Surrogate-model predictions

Q: What does ML-predicted HSE06 give for the nearest-neighbour pair of one Co atom in an interstitial position and the Cd-on-Al substitution in wurtzite AlN (remark: shallow levels aren't counted)?
A: The charge transition level (+2/+1) below the conduction band minimum is 4.86 eV.

Q: What does ML-estimated HSE06 give for silver replacing an aluminum atom paired with an indium atom occupying an aluminum site in α-Al2O3 (remark: shallow levels aren't counted)?
A: The thermodynamic +2/+1 level above the valence band is 0.08 eV.

Task: estimate the ML-estimated HSE06 result for Li on Si's site next to Mg on Si's site in α-quartz SiO2.
Answer: binding energy with the Fermi level at mid-gap 0.47 eV

Task: estimate the surrogate r2SCAN result for Mo on the Ge site paired with a Ge vacancy with charge -1 in germanium.
Answer: hopping barrier for long-range diffusion 1.37 eV

Q: What does ML-estimated HSE06 give for Ta_int with charge +3 in TiO2 (rutile)?
A: The diffusion barrier is 1.79 eV.

Q: What does ML-estimated HSE06 give for a nearest-neighbor pair of an extra, interstitial Na atom and Ru replacing a Ge atom in zinc-blende SiGe in F-43m (an ordered alloy)?
A: The binding energy (positive if they attract) (between neutral defects) is 0.71 eV.

Q: What does surrogate HSE06 give for copper on the aluminum site next to germanium on the lanthanum site in rhombohedral perovskite LaAlO3?
A: The energy lowering upon pairing, Cu_Al(-2) + Ge_La(-3) → Cu_Al–Ge_La(-5) is -0.48 eV.

Q: What does surrogate HSE06 give for hafnium on the titanium site next to a zirconium atom occupying a strontium site in antiferrodistortive SrTiO3 (remark: shallow levels aren't counted)?
A: The ε(+2/+1) referenced to the valence band edge is 3.22 eV.

Q: What does ML-predicted HSE06 give for B on Si's site next to Zn on C's site in 3C-SiC?
A: The binding energy (positive if they attract) (B_Si(0) + Zn_C(+1) → B_Si–Zn_C(+1)) is 2.63 eV.

Task: estimate the surrogate HSE06 result for a complex of a Hf atom occupying a Ga site and Si on the As site in zinc-blende GaAs.
Answer: binding energy (positive if they attract) (between neutral defects) 1.76 eV

Q: What does surrogate HSE06 give for a nearest-neighbor pair of interstitial Si and Pt on the Si site in diamond cubic Si in Fd-3m (remark: shallow levels aren't counted)?
A: The transition level above valence band (0/-1) is 0.93 eV.

Q: What does ML-HSE06 give for a complex of an interstitial Mn atom and substitutional Sn on the C site at nearest-neighbour separation in C in Fd-3m (remark: shallow levels aren't counted)?
A: The 0/-1 charge-state transition energy above the VBM is 4.87 eV.